These calculated values have been blurred a little, so none is exact

Compound  Space group  Case  Method  Result
4H-SiC  -  Be$_{\mathrm{Si}}$-B$_{\mathrm{Si}}$  approximate DFT-HSE06  binding energy E$_b$ (isolated defects minus complex) for B$_{\mathrm{Si}}^{-}$ + Be$_{\mathrm{Si}}^{2-}$ -> (B$_{\mathrm{Si}}$-Be$_{\mathrm{Si}}$)$^{3-}$ -1.2 eV
wurtzite GaN  -  Si$_{\mathrm{Ga}}$-F$_{\mathrm{N}}$  approximate DFT-HSE06  binding energy E$_b$ (isolated defects minus complex) for F$_{\mathrm{N}}^{0}$ + Si$_{\mathrm{Ga}}^{+}$ -> (F$_{\mathrm{N}}$-Si$_{\mathrm{Ga}}$)$^{+}$ -0.05 eV
alpha-quartz SiO2  P3221  N on O's site next to N on O's site  approximate DFT-HSE06  binding energy E$_b$ (isolated defects minus complex) for E$_F$ at the CBM -1.3 eV